These calculated values have been blurred a little, so none is exact.

For a system consisting of the Si0.5Ge0.5/amorphous Ti0.33(Si,Ge)0.67 interface (sample 4) with As in place of Si at site 1 of layer 5 (neighboring atoms: 1 Ge and 3 Si), the approximate r²SCAN (Ansatz, unrelaxed) ΔΦBn is -0.63 eV.
System: 1L-boron nitride/1L-phosphorene; functional: approximate r²SCAN+rVV10 with HSE06 band edges; conduction-band offset (BN minus phosphorene): about 2.90 eV.
For In in place of Ge or Si at the interface of Si on Si0.75Ge0.25(001) (1.66×10¹⁴ per cm²) (remark: the alloy is an ordered stand-in), the E_seg (from bulk Si) at the approximate DFT (r2SCAN) level of theory is about -0.14 eV.
The value we adopt for the approximate r²SCAN+rVV10 with HSE06 band edges electron barrier height of a monoclinic niobium diarsenide (20-1)/orthorhombic InSbS3(001) stack (remark: this method failed a lab check: a barrier's change between two metals on one substrate) is 0.7 eV.
